Estimates for ideal, clean interfaces

When K2Pt(110) (Fm-3m) grown on ZrO2(100) (Pca21) is calculated with estimated r2SCAN+rVV10, the work of interfacial separation is 0.97 J/m^2.
We ran estimated r2SCAN+rVV10 on R-3m PtCoO2(01-12) on P63mc ZnO(0001)A (remark: this method failed a lab check: work of separation) and found that its work of interfacial separation is 1.64 J/m^2.